Machine-learning estimates, not calculations

[ML-predicted HSE06] β-Si3N4 (P63/m), Be occupying one Si site directly beside the C_N substitutional defect (remark: shallow levels aren't counted): +1/0 charge-state transition energy above the VBM = 1.2 eV
[surrogate HSE06] zinc-blende ZnS, single Al atom replacing Zn directly beside Mo on the Zn sublattice: binding energy (positive if they attract) (Al_Zn(+1) + Mo_Zn(+1) → Al_Zn–Mo_Zn(+2)) = -0.3 eV
[estimated HSE06] rhombohedral LaAlO3 (R-3c), W substituting for La directly beside the F-on-O substitution: binding energy (positive if they attract) (F_O(+1) + W_La(-1) → F_O–W_La(0)) = 0.4 eV
[ML-predicted HSE06] α-Al2O3, interstitial H in the first coordination shell of substitutional Se on the O site: neutral binding energy = 0.11 eV
[ML-r2SCAN] 3C-SiC, Au_i^-1: kinetic barrier to long-range diffusion = 1.74 eV
[ML-estimated HSE06] monoclinic HfO2 (P21/c), Cu_Hf substitutional defect adjacent to one Si atom in place of a host O atom: fixed-charge binding energy for Cu_Hf(-2) + Si_O(+4) → Cu_Hf–Si_O(+2) = 4.68 eV
[estimated HSE06] Hf0.5Zr0.5O2 in hafnia's polar orthorhombic form, with Hf and Zr in alternate (001) planes, I_O-Li_i complex: binding energy of the +8 complex = -0.64 eV
[ML-estimated HSE06] wurtzite GaN (P63mc), Cl_N-Mg_Ga pair: charge-conserving binding energy for Cl_N(+2) + Mg_Ga(-1) → Cl_N–Mg_Ga(+1) = 1.37 eV
[ML-estimated HSE06] monoclinic ZrO2, Ca on Zr's site next to S on O's site (remark: shallow levels aren't counted): +2/0 thermodynamic level (from VBM) = 1.89 eV
[ML-predicted HSE06] wurtzite AlN, nearest-neighbour pair of P substituting for N and Zr substituting for Al: charge-conserving binding energy for P_N(0) + Zr_Al(-1) → P_N–Zr_Al(-1) = 0.49 eV
[ML-HSE06] diamond, indium substituting for carbon paired with a nickel atom at an interstitial site (remark: shallow levels aren't counted): ε(+1/0) above the valence band maximum = 1.18 eV
[estimated HSE06] La2O3, Br interstitial [+3], hexagonal: energy barrier for diffusion (excluding formation) = 1.72 eV
[estimated HSE06] β-Ga2O3, interstitial Ga as a nearest neighbour of a single Mo atom replacing Ga: binding energy (Fermi level at the conduction band's bottom) = 0.8 eV
[ML-predicted HSE06] silicon, Be_i-Cu_i complex: binding energy of the pair in charge state +1 = 0.61 eV
[ML-HSE06] fluorite CaF2, substitutional Sc on the Ca sublattice next to interstitial H (remark: shallow levels aren't counted): (0/-1) level measured from the valence band maximum = 9.17 eV
[surrogate HSE06] zinc-blende GaAs, Ta substituting for Ga beside a Si atom occupying an As site (remark: shallow levels aren't counted): thermodynamic charge transition level (0/-1) from the valence band = 1.31 eV
[ML-predicted HSE06] α-SnO (P4/nmm), 1NN complex of K at a site normally held by Sn with one Zn atom in place of a host Sn atom: fixed-charge binding energy (q = -1) = 0.25 eV
[surrogate r2SCAN] ZnO (P63mc), N migration by the interstitial mechanism, wurtzite, charge +3: rate-limiting migration barrier = 1.42 eV
[ML-estimated HSE06] α-quartz SiO2, boron substituting for silicon next to a Cr_i interstitial: binding energy at E_F = the conduction band's bottom = 0 eV
[surrogate r2SCAN] NiSi2, Si-site Mo with an adjacent Si vacancy, fluorite-type: diffusion barrier = 1.93 eV
[ML-predicted HSE06] bixbyite Sc2O3, interstitial Fe atom with charge +3: rate-limiting migration barrier = 1.64 eV
[ML-r2SCAN] HfSiO4, I_O bound to a nearest-neighbour O vacancy [+1], zircon-type: kinetic barrier to long-range diffusion = 4.35 eV
[estimated HSE06] rutile GeO2 (P42/mnm), Mo substituting for Ge with a single S atom replacing O as its nearest neighbour (remark: shallow levels aren't counted): +4/+2 charge-state transition energy above the VBM = 0.28 eV
[ML-predicted HSE06] rutile SnO2, extra Ni atom between lattice sites as a nearest neighbour of Ga at a site normally held by Sn: binding energy of the complex formed via Ga_Sn(-1) + Ni_i(+1) → Ga_Sn–Ni_i(0) = 0.94 eV
[ML-HSE06] bixbyite In2O3 (Ia-3), N_O-Ti_In complex: binding energy at E_F = the host's own trapped hole's level = -1.11 eV
[estimated HSE06] zircon (ZrSiO4), W atom occupying a Zr site beside Mo substituting for Si (remark: shallow levels aren't counted): thermodynamic +3/+2 level above the valence band = 2.51 eV